Estimates, from a fitted model

# ML-estimated melting point [K]; ML-estimated bulk modulus K [GPa]
Hf2Si3 is 2138 150
TlGa3I10 is 528 11
InCu(AsS3)2 is 786 31
RbSrEu3Sn3F24 is 1039 36
Ni0.97Cu0.03 is 1673 190
CoGa2 is 1082 130
Y2Al9Mg3 is 1261 71
MnInPt is 1450 100
Ca2Ag is 882 30
Os2Pd is 2377 320
Sr1.9Eu0.1Pb is 1347 27
Si5Al3 is 922 80
Li3LuCl6 is 852 25
SbSH is 506 16
Cs3GdCl6 is 1044 16
Mg3Ni2 is 1047 75
MgAs3 is 1032 44
NiSbRh2 is 1577 190
Cs5AlSb8 is 882 16
NaN2.82Bi0.18 is 640 21
In2GePdS3 is 1030 50
K3YTe3 is 1159 18
MgP2 is 1277 51
PdCl4 is 386 16
Ca0.46Sr0.54F2 (#225) is 1568 72
Ga2Os is 1671 200
BaTlF3 is 952 34
K3ZnCl5 is 784 16
LaTe3As3 is 1038 35
C14H16CuF12Br2O2 is 378 10
Gd6Ru2Bi (Immm) is 1316 57
HfSe6 is 878 25